Cl6Cs2F6SbTa in Cc, monoclinic by ML-r2SCAN shifted to the HSE06 gap → birefringence in the long-wavelength limit 0.042
Ca2NiTiS6 in R-3 by ML-r2SCAN+U shifted to the HSE06 gap → birefringence in the long-wavelength limit 0.249
AuI5InTl in P1, triclinic by ML-r2SCAN+rVV10 shifted to the HSE06 gap → birefringence in the long-wavelength limit 0.188
ordered Cs0.5Li0.5GaCl4 in R-3, rhombohedral by ML-r2SCAN+rVV10 shifted to the HSE06 gap → birefringence in the long-wavelength limit 0.0071
La5MnO16Os3 in P-1, triclinic by ML-r2SCAN+U shifted to the HSE06 gap → birefringence in the long-wavelength limit 0.103
Pb2YSbO6 in C2/m by ML-r2SCAN shifted to the HSE06 gap → birefringence in the long-wavelength limit 0.0124
B2BaSe4 in R-3, rhombohedral by ML-r2SCAN+rVV10 shifted to the HSE06 gap → birefringence in the long-wavelength limit 0.34
ordered Mg0.5Zn0.5Se in I-42d, tetragonal by ML-r2SCAN shifted to the HSE06 gap → birefringence in the long-wavelength limit 0.0068
C8H19ClGaP in P-1, triclinic by ML-r2SCAN+rVV10 shifted to the HSE06 gap → birefringence in the long-wavelength limit 0.032
O8Sn3Sr2 in R-3m, rhombohedral by ML-r2SCAN shifted to the HSE06 gap → birefringence in the long-wavelength limit 0.046
CdInPTe in R3m, rhombohedral by ML-r2SCAN+rVV10 shifted to the HSE06 gap → birefringence in the long-wavelength limit 0.072
CsF6NaSe in P312, trigonal by ML-r2SCAN shifted to the HSE06 gap → birefringence in the long-wavelength limit 0.0043
Cu2LaO7Sr2Tl in Pmm2, orthorhombic by ML-r2SCAN shifted to the HSE06 gap → birefringence in the long-wavelength limit 0.28
B2IO8Tl in Cmmm, orthorhombic by ML-r2SCAN shifted to the HSE06 gap → birefringence in the long-wavelength limit 0.149
Ni2O6PbTi in R3, rhombohedral by ML-r2SCAN+U shifted to the HSE06 gap → birefringence in the long-wavelength limit 0.061
Ag2ClHIr2N2S2 in P21/c, monoclinic by ML-r2SCAN+rVV10 shifted to the HSE06 gap → birefringence in the long-wavelength limit 0.184
ordered Ca3Sb0.5AsP0.5 in P21/c, monoclinic by ML-r2SCAN+rVV10 shifted to the HSE06 gap → birefringence in the long-wavelength limit 0.068
Ni2HfO5 in Pbam by ML-r2SCAN+U shifted to the HSE06 gap → birefringence in the long-wavelength limit 0.254
Hf16MgO40Sr7 in P21/m, monoclinic by ML-r2SCAN shifted to the HSE06 gap → birefringence in the long-wavelength limit 0.045
MgO3V in Cmcm, orthorhombic by ML-r2SCAN+U shifted to the HSE06 gap → birefringence in the long-wavelength limit 0.139
Mn4H28C22SN4O3 in P-1, triclinic by ML-r2SCAN+rVV10 shifted to the HSE06 gap → birefringence in the long-wavelength limit 0.158
CdCoH6K in P312, trigonal by ML-r2SCAN shifted to the HSE06 gap → birefringence in the long-wavelength limit 0.191
F5K2MgRb in Immm, orthorhombic by ML-r2SCAN shifted to the HSE06 gap → birefringence in the long-wavelength limit 0.0048
CaCoO3 in P-1, triclinic by ML-r2SCAN shifted to the HSE06 gap → birefringence in the long-wavelength limit 0.34